## tetragonal AlMgBO$_4$ in I$\bar{4}$
ML-HSE06, on the structure from r²SCAN results
ion-clamped dielectric constant from the HSE06 hybrid functional: 2.59

## monoclinic Y$_2$O$_5$C in C2/c
ML-HSE06 results
electronic dielectric constant: 3.36

## orthorhombic ordered ZnS$_{0.8}$Se$_{0.2}$ in Imm2
ML-r2SCAN results
ion-clamped dielectric constant (r²SCAN): 5.64

## K4Pr2Se3Te4 in P21/m
ML-r2SCAN results
ion-clamped dielectric constant (r²SCAN): 6.43

## monoclinic Pb$_5$RaS$_6$ in C2/m
ML-r²SCAN and r²SCAN+rVV10 results
electronic dielectric constant: 10.6

## YIn(BO3)2 in R-3
ML-HSE06 results
electronic dielectric constant: 3.20

## TiCoSrO5 in #15
ML-r²SCAN+U and HSE06 results
electronic dielectric constant: 5.64

## hexagonal HfB$_3$Te$_4$ in P6$_3$mc
ML-HSE06 results
electronic dielectric constant: 9.3

## AgGa3P2Se2 in P-4m2
ML-r²SCAN and r²SCAN+rVV10 results
electronic dielectric constant: 8.6

## hexagonal Ga$_2$AlCa$_2$Rb$_2$F$_{15}$ in P6$_3$/mmc
ML-r2SCAN results
electronic dielectric constant: 2.02

## NaSr5GeSe5 in P-1
ML-HSE06 results
electronic dielectric constant: 5.15

## rhombohedral SnLi$_8$Si$_6$O$_{18}$ in R$\bar{3}$m
ML-r2SCAN results
electronic dielectric constant: 2.86

## orthorhombic BaMg$_3$O$_4$ in Cmmm
ML-r2SCAN results
electronic dielectric constant: 3.53

## monoclinic In$_2$Mg$_{10}$Te$_3$S$_{12}$ in C2
ML-HSEsol results
electronic dielectric constant: 4.93

## cubic Ba$_3$PN in Pm$\bar{3}$m
ML-r²SCAN and r²SCAN+rVV10 results
electronic dielectric constant: 8.9

## RbTmGeO4 in Pnma
ML-r2SCAN results
electronic dielectric constant: 3.16

## CoCuWS4 in I222
ML-r2SCAN results
ion-clamped dielectric constant (r²SCAN): 10.0

## triclinic Eu$_2$(Lu$_2$O$_4$)(HPO$_3$)$_2$·4H$_2$O in P$\bar{1}$
ML-HSE06 results
electronic dielectric constant: 2.88

## orthorhombic AlGaTe$_3$ in Cmc2$_1$
ML-r2SCAN results
electronic dielectric constant: 9.0

## CaTiN2 in R-3m
ML-HSE06 results
electronic dielectric constant: 9.3

## monoclinic V$_2$Y$_5$O$_{12}$ in C2/m
ML-HSE06 results
electronic dielectric constant: 4.50

## monoclinic AgAsO$_2$ in Cc
ML-r2SCAN results
ion-clamped dielectric constant (r²SCAN): 4.41

## orthorhombic SnCu$_2$BaSe$_4$ in Ama2
ML-r2SCAN results
ion-clamped dielectric constant (r²SCAN): 8.5

## triclinic GaZn$_2$PaSr$_8$O$_{14}$ in P$\bar{1}$
ML-r2SCAN results
ion-clamped dielectric constant (r²SCAN): 3.68

## orthorhombic InNaSb$_3$As in Pnma
ML-HSE06 results
electronic dielectric constant: 13.3

## trigonal Ta$_4$Mg$_5$O$_{15}$ in P$\bar{3}$m1
ML-HSE06 results
electronic dielectric constant: 3.73

## monoclinic Rh$_6$PdMg$_3$Cs$_2$S$_{13}$ in P2$_1$/c
ML-r²SCAN and r²SCAN+rVV10 results
electronic dielectric constant: 9.6

## Hg2Ge2SbP3 in C2
ML-r²SCANh results
electronic dielectric constant: 16.1

## monoclinic ordered Li$_{2.5}$Na$_{0.5}$O$_2$ in C2/m
ML-r2SCAN results
ion-clamped dielectric constant (r²SCAN): 2.73

## CaPbF6 in R-3
ML-HSE06 results
electronic dielectric constant: 2.07

## double perovskite FeCa$_2$SbO$_6$
ML-r2SCAN results
ion-clamped dielectric constant (r²SCAN): 4.64

## Ca2InNbO6 in P21/c
ML-r2SCAN results
ion-clamped dielectric constant (r²SCAN): 4.35